Cr3Si in contact with ZnO(0001); ML-r2SCAN with HSE06 band edges (remark: this method failed a lab check); n-type Schottky barrier height: -0.36 eV
TaNdN (Pnma); ML-r2SCAN; ΔH_f: -1.01 eV/atom
manganese antimonide (Pnma, orthorhombic), one manganese and one antimony atom with their lattice sites swapped, charge: 0; ML-r2SCAN; formation energy of a close antisite pair: 2.88 eV
amorphous Si55Ta27Al18 oxide; an ML model of a learned potential; density ρ: 3.57 g/cm^3
a-As25Ge32S21Se22; ML-r2SCAN+D3 (remark: a learned potential made the glass); estimated E_g (without band tails): 1.51 eV
a-Al0.5Ta0.32Mg0.18O1.73; ML-r2SCAN+rVV10 (remark: a learned potential made the glass); density ρ: 5.32 g/cm^3
manganese silicon nitride (Pna21, orthorhombic); ML-HSE06; electronic dielectric constant: 5.06
CaTiN2 (10-14) surface (R-3m, rhombohedral); ML-r2SCAN+rVV10; ionization potential: 3.34 eV